Task: estimate the ML-r²SCAN result for Cs2Li2HfSe4 [C222].
Answer: electronic part of the relative permittivity at the r²SCAN level 3.93

Q: What does ML-r2SCANh give for Ca4SiTe2 [Pnma]?
A: The optical permittivity ε_opt is 8.3.